Estimated by a model fitted to DFT

α-Al2O3, C_i-Fe_i complex by estimated HSE06 (remark: shallow levels aren't counted) => transition level below conduction band (+6/+3) 6.64 eV
Pt in Fm-3m, Pt-site Co with an adjacent Pt vacancy, fcc by ML-predicted r2SCAN => migration barrier 1.27 eV
ZrN, P_N with a neighbouring V_N, rock-salt by ML-estimated r2SCAN => migration enthalpy 4.06 eV
monoclinic ZrO2, Be at a site normally held by Zr next to the F-on-O substitution by ML-predicted HSE06 (remark: shallow levels aren't counted) => +1/-1 thermodynamic level (from VBM) 1.18 eV
c-Si, Te_Si-Co_i pair by ML-predicted HSE06 (remark: shallow levels aren't counted) => transition level above valence band (+2/+1) 0.33 eV
HfZrO4 in Pc, Ca_Hf-Lu_Zr pair, an ordered alloy by ML-predicted HSE06 => binding energy of the pair in charge state 0 0.67 eV
monoclinic HfO2, Ta on Hf's site next to interstitial K by estimated HSE06 => binding energy of the 0 complex 0.56 eV
fluorite CeO2, complex of the Mg-on-Ce substitution and Mg at a site normally held by Ce at nearest-neighbour separation by ML-predicted HSE06 (remark: shallow levels aren't counted) => (-1/-2) level measured from the valence band maximum 1.3 eV
w-AlN, nearest-neighbor pair of an extra, interstitial N atom and Li replacing an Al atom by ML-estimated HSE06 => binding energy (positive if they attract) (between neutral defects) 3.68 eV
2H-MoS2, nearest-neighbor pair of an extra, interstitial Co atom and W substituting for Mo by ML-estimated HSE06 => binding energy (positive if they attract) (between neutral defects) -0.07 eV
tetragonal SrTiO3, one B atom in place of a host Ti atom as a nearest neighbour of Zn on the Sr sublattice by estimated HSE06 => energy gain upon B_Ti(+1) + Zn_Sr(+1) → B_Ti–Zn_Sr(+2) 0.42 eV
hafnon, HfSiO4, nearest-neighbour pair of Al substituting for Hf and the Sr_Hf substitutional defect by ML-estimated HSE06 => energy released by the reaction Al_Hf(-1) + Sr_Hf(0) → Al_Hf–Sr_Hf(-1) 1.12 eV
zinc-blende AlAs in F-43m, As at an interstitial site paired with the Li interstitial at nearest-neighbour distance by ML-estimated HSE06 => binding energy with pair and constituents neutral 1.84 eV
bixbyite Sc2O3, Sc vacancy immediately neighbouring an interstitial Cu atom by ML-estimated HSE06 (remark: shallow levels aren't counted) => energy of the -1/-2 transition below the conduction band bottom 2.27 eV
wurtzite GaN, nearest-neighbor pair of a N interstitial and a Be_Ga substitution by ML-estimated HSE06 (remark: shallow levels aren't counted) => E(+1/0) − E_VBM 1.03 eV
c-indium sesquioxide, defect pair of the vanadium interstitial and the copper interstitial by estimated DFT-HSE06 => pairing energy ((Cu_i–vanadium_i)^•• from Cu_i^• + vanadium_i^•, positive means attraction) 0.13 eV
Ge, O_Ge-V_Ge pair carrying total charge +1, diamond-cubic by ML-r2SCAN => migration barrier 1.36 eV
zinc-blende CdTe, nearest-neighbour configuration of the H_i defect and the Sc_Cd substitutional defect by ML-HSE06 => binding energy when E_F lies at the valence band's top -0.2 eV
zircon-type ZrSiO4, complex of one Re atom in place of a host Zr atom and Ag on the Zr sublattice at nearest-neighbour separation by estimated HSE06 (remark: shallow levels aren't counted) => ε(0/-1) referenced to the valence band edge 2.61 eV
diamond, phosphorus on the carbon site beside bismuth substituting for carbon by ML-estimated HSE06 => binding energy at E_F = the conduction band's bottom 0.69 eV
InGaZnO4 in P2/m, complex of one Sc atom in place of a host In atom and Al occupying one Ga site at nearest-neighbour separation, an ordered alloy by ML-estimated HSE06 => binding energy (positive if they attract) (Fermi level at mid-gap) 0.01 eV
β-Si3N4 in P63/m, As on N's site next to a vacancy of N by surrogate HSE06 => E_B (neutral) 1.21 eV
GaAs in F-43m, interstitial P diffusion, zinc-blende, charge 0 by ML-estimated r2SCAN => rate-limiting migration barrier 0.78 eV
rutile GeO2, Ga on Ge's site next to W on Ge's site by estimated HSE06 => binding energy (positive if they attract) (Ga_Ge(-1) + W_Ge(+2) → Ga_Ge–W_Ge(+1)) 0.97 eV